Estimates for ideal, clean interfaces

crystal	theory	remark	work of separation [J/m²]
Im-3m Ta(110) on P63/mmc Be(10-10)	ML-r²SCAN+rVV10	-	4.8
rhombohedral PdCoO2(01-12) grown on orthorhombic RuGa2(010)	ML-r²SCAN+rVV10	this method failed a lab check: work of separation	2
B2 ThTe(111) grown on hexagonal La10Si8O3(10-10)	ML-r²SCAN+rVV10	-	1.9
hexagonal Sr(10-10) grown on tetragonal Pt2Si(112)	ML-r²SCAN+rVV10	-	2.8
I4/mcm Mo5Si3(101) on Pm-3m ScRh3(111)	ML-r²SCAN+rVV10	-	4.6
Ba(110) on YB2(10−11) (aluminium diboride structure)	ML-r²SCAN+rVV10	this method has passed no lab check, and failed one on pairs that react	1.4
P63/mmc Ti2AlN(0001) on Pmmn Cu3Sn(100)	ML-r²SCAN+rVV10	-	3.9
monoclinic TaSe3(10-2) grown on hexagonal Ru(0001)	ML-r²SCAN+rVV10	-	2
body-centered cubic Li(111) grown on tetragonal PbTiO3(100)	ML-r²SCAN+rVV10	this method failed a lab check: work of separation	1.8
Fm-3m SrS(100) on P63/mmc WS2(0001)	ML-r²SCAN+rVV10	-	0.3
cubic YZn(100) grown on orthorhombic Y3GaO6(110)	ML-r²SCAN+rVV10	this method failed a lab check: work of separation	1.5
cubic Rb2Se(110) grown on tetragonal CuInS2(110)	ML-r²SCAN+rVV10	-	0.8
Im-3m Cs(111) on R-3c Cr2O3(0001)	ML-r²SCAN+rVV10	this method failed a lab check: work of separation	1.5
R3m KBrO3(11-20) on Fm-3m Cs2SnCl6(111)	ML-r²SCAN+rVV10	-	0.2
orthorhombic ScAlN2(010) [wurtzite (10-10)] grown on tetragonal BaTe2(112)	ML-r²SCAN+rVV10	-	1.1
cubic LiCl(100) grown on monoclinic InNbO4(110)	ML-r²SCAN+rVV10	-	0.4
orthorhombic InS(101) grown on orthorhombic HfGeTe4(010)	ML-r²SCAN+rVV10	-	0.2
P63/mmc Be(0001) on Cmcm InVO4(011)	ML-r²SCAN+rVV10	this method failed a lab check: work of separation	1.4
hexagonal NbN(10-10) grown on orthorhombic RuB2(001)	ML-r²SCAN+rVV10	-	2.7
hexagonal ZrB2(10-11) grown on hexagonal Zn(0001)	ML-r²SCAN+rVV10	-	2.4
Pnma TiB(210) on Fm-3m NaCl(100)	ML-r²SCAN+rVV10	this method failed a lab check: work of separation	0.6
antiperovskite Ti3AlC(100) grown on tetragonal TaRu(110)	ML-r²SCAN+rVV10	-	4.6
orthorhombic PdGe(111) grown on cubic Laves phase MgCu2(100)	ML-r²SCAN+rVV10	-	2.4
cuprite Cu2O(110) grown on chalcopyrite CuAlTe2(110)	ML-r²SCAN+rVV10	-	1.2